Formula, Space group, System, Method, Remark, Result
Mg3DyHo4, Pmn21, "neutral Ho vacancy, Ho-rich", ML-r²SCAN, -, E_f 1.63 eV
"amorphous boron silicon aluminum oxide (Si/(B+Si+Al) = 0.34, Al/(B+Si+Al) = 0.22)", -, -, ML-r2SCAN+rVV10, a learned potential made the glass, E 50.7 GPa
Sr3SeS2, Immm, temperature: 300, ML-r²SCAN, -, direction-averaged phonon thermal conductivity of the isotopically pure crystal at 300 K from the Boltzmann transport equation with r2SCAN 8.5 W/(m K)
SrInGe4N7, P63mc, (10-11) surface, ML-r²SCAN, -, surface energy 1.74 J/m²
Y3TaN4, R-3, -, ML-r²SCAN, -, B0 206 GPa
Rh (001)/In2O3 (11−20) (corundum structure) interface, -, -, ML-r2SCAN+rVV10 with HSE06 band edges, -, Schottky barrier Φn -0.25 eV
"a-SiYAlON (26.3 at.% Si, 7.9 at.% Y, 1.8 at.% Al, 57.6 at.% O and 6.4 at.% N)", -, -, ML-r²SCAN, a learned potential made the glass, estimated gap with tail states 4.05 eV
Pbcn Rh2O3(100) on Fm-3m CeO2(110), -, -, ML-r2SCAN+rVV10, this method failed a lab check, W_sep 1.96 J/m²